{"formula": "SrMg2As2(10-11) deposited on Si2N2O(110)", "xc": "ML-r²SCAN+rVV10 with HSE06 band edges", "valence band offset of SrMg2As2 with respect to Si2N2O [eV]": 2.34}